These calculated values have been blurred a little, so none is exact.

This section concerns the In0.0625Al0.0625Ga0.875P/In0.8125Ga0.1875P heterojunction, pseudomorphic on GaAs(001), whose electron barrier from the first layer into the second in approximate HSE06 with spin–orbit coupling is -0.22 eV.
Entry for Ga incorporated on Ge or Si sites at the boundary between the Ge layer and the underlying Si(111) (1.95×10¹⁴/cm²): approximate HSE06 energy relative to the main interface site (in place of Ge, in the second atomic layer of Ge) = 0.0 eV.
Evaluating the unrelaxed work of separation for PbI2 monolayer supported on VTe2 with approximate r2SCAN+rVV10 gives 0.17 J/m².
Question: For a hydrogen interstitial defect next to an oxygen atom occupying a selenium lattice site in 2H-WSe2, what is the binding energy (positive if they attract) (between neutral defects) in approximate HSE06? Answer: 0.02 eV.
In approximate r²SCAN, the lowest energy found relative to the nearest pair (charge -1, 4.94 Å apart) associated with a strontium atom occupying a hafnium lattice site next to a fluorine atom occupying an oxygen lattice site in HfO2 (Pca21) is 0.6 eV.
The approximate r2SCAN+rVV10 with HSE06 band edges value of the hole barrier from the lower sheet into the upper for a PtTeSe/Mo0.75W0.25S2 heterobilayer (remark: this method failed a lab check: barrier for holes) is about -0.55 eV.
The segregation energy at the deepest site for Pb in the Ag matrix (T = 650 K), according to approximate r²SCAN, is -0.43 eV.
